Properties predicted by machine learning for possibly hypothetical materials:

formula, space group, functional, maximum atomic magnetic moment μ_max [μB]
Fe₄GdGe₂, "P4₂/mnm, tetragonal", ML-r²SCAN, 7.0